Estimates, from a fitted model

Columns: ML-estimated highest phonon frequency [cm-1]; ML-estimated formation energy [eV per atom]
Pnma HoSeBrO3 | 800 -2.2
Fm-3m Nb0.07Pt0.93 | 200 -0.11
BaSb₂O₈ | 880 -1.5
Ce₂Cl₂Mo₇O₁₇ | 870 -2.4
CoSbMo | 280 -0.11
Cl₄CsHOTe | 1300 -1.2
zinc tungsten sulfide (ZnWS₄) | 470 -0.60
BaBiO(AsO₄) | 870 -2.0
rubidium iridium carbide (RbIrC₂) | 1700 0.04
Cu₂Sn₂Dy intermetallic | 230 -0.43
calcium neodymium cobalt oxide (CaNdCoO₄) | 690 -2.8
Sr₆Ca₃Yb₂W₃O₂₁ | 830 -3.2
HoEr₂TlB₂Te₈ | 530 -0.8
Mg₂BN₂F | 1800 -1.8
cerium zirconium palladium oxide (Ce₃Zr₂Pd₃O₁₆) | 680 -2.5
Sr₂Na₃Te₆N₆O₆F | 1200 -1.0